Calculated results with some random noise added

Crystal & Space group & Case & Method & Migration barrier (along [0 0 1]) [eV] \\
\hline
HfZrO4 & Pc & Br migration by the interstitial mechanism, ordered ferroelectric, charge +1 & approximate r2SCAN & 0.48 \\